Estimates for ideal, clean interfaces

crystal; functional; remark; work of separation [J/m²]
SiB₃(110) (Imma)/LaScO₃(001) (Pnma) stack; surrogate r2SCAN+rVV10; -; 2.16
NbO(110) (Pm-3m)/LaSe(100) (Fm-3m) stack; surrogate r2SCAN+rVV10; -; 1.17
MoB(001) (I4₁/amd)/ThCl₄(001) (I4₁/amd) stack; surrogate r2SCAN+rVV10; this method failed a lab check: work of separation; 0.81
P63/mmc Ti2AlN(0001) on P-4m2 CdZnTe2(100) [zincblende (110)]; surrogate r2SCAN+rVV10; this method failed a lab check: work of separation; 2.34